Machine-learning estimates, not calculations

| crystal | space group | case | theory | result |
|---|---|---|---|---|
| m-ZrO2 | - | Ba-Al pair (Ba_Zr–Al_Zr) | surrogate HSE06 | binding energy (positive if they attract) (Fermi level at the conduction band's bottom) 0.57 eV |
| 4H-SiC | P63mc | Si-Sb pair (Si_i–Sb_C) | estimated HSE06 | binding energy (positive if they attract) (Sb_C(+1) + Si_i(-2) → Sb_C–Si_i(-1)) 1.16 eV |
| ZnO | - | Zn-Zr pair (Zn_i–Zr_Zn) | ML-predicted HSE06 | binding energy (positive if they attract) (Zr_Zn(+2) + Zn_i(+2) + 2 e⁻ → Zr_Zn–Zn_i(+2)) -0.63 eV |
| monoclinic HfO2 | P21/c | La on Hf's site next to interstitial Ni | surrogate HSE06 | binding energy (positive if they attract) (La_Hf(-1) + Ni_i(-1) → La_Hf–Ni_i(-2)) 0.21 eV |
| α-Al2O3 | R-3c | Y-Ba pair (Y_Al–Ba_Al) | surrogate HSE06 | binding energy (positive if they attract) (Ba_Al(+1) + Y_Al(+1) → Ba_Al–Y_Al(+2)) 0.48 eV |
| GaAs | - | Sc-Nb pair (Sc_Ga–Nb_Ga) | surrogate HSE06 | binding energy (positive if they attract) (Nb_Ga(+1) + Sc_Ga(0) → Nb_Ga–Sc_Ga(+1)) 0.08 eV |
| zircon-type HfSiO4 | - | N-Mg pair (N_O–Mg_Si) | estimated HSE06 | binding energy (positive if they attract) (between neutral defects) 2.47 eV |
| GaN | - | Ga-Cu pair (Ga_i–Cu_Ga) | ML-predicted HSE06 | binding energy (positive if they attract) (Cu_Ga(-1) + Ga_i(+3) → Cu_Ga–Ga_i(+2)) 3.41 eV |
| bixbyite In2O3 | Ia-3 | Cu-La pair (Cu_i–La_In) | ML-predicted HSE06 | binding energy (positive if they attract) (Fermi level at the host's own trapped hole's level) -0.14 eV |
| rutile TiO2 | P42/mnm | In-Ge pair (In_Ti–Ge_Ti) | estimated HSE06 | binding energy (positive if they attract) (Fermi level at mid-gap) -0.04 eV |
| diamond cubic Si | Fd-3m | Ge on Si's site next to Pt on Si's site | ML-predicted HSE06 | binding energy (positive if they attract) (between neutral defects) 0.1 eV |
| GaP | - | Zr-C pair (Zr_Ga–C_P) | ML-predicted HSE06 | binding energy (positive if they attract) (C_P(-1) + Zr_Ga(+1) → C_P–Zr_Ga(0)) 0.6 eV |
| tetragonal SrTiO3 | - | Ca-Be pair (Ca_Ti–Be_Sr) | ML-HSE06 | binding energy (positive if they attract) (Be_Sr(+1) + Ca_Ti(0) → Be_Sr–Ca_Ti(+1)) 0.94 eV |
| 2H-WSe2 | P63/mmc | Si on W's site next to Ti on W's site | ML-HSE06 | binding energy (positive if they attract) (Fermi level at the conduction band's bottom) -1.39 eV |
| Ge | - | Sb-Ga pair (Sb_Ge–Ga_Ge) | surrogate HSE06 | binding energy (positive if they attract) (Ga_Ge(-1) + Sb_Ge(+1) → Ga_Ge–Sb_Ge(0)) 0.44 eV |
| hexagonal La2O3 | - | Re-N pair (Re_La–N_O) | ML-estimated HSE06 | binding energy (positive if they attract) (Fermi level at the conduction band's bottom) -0.1 eV |